Machine-learning estimates, not calculations

4H-silicon carbide (P63mc), defect pair of Si-site Sc and Si-site N by surrogate HSE06 (remark: shallow levels aren't counted) -> E(−/2−) - E_VBM 2.95 eV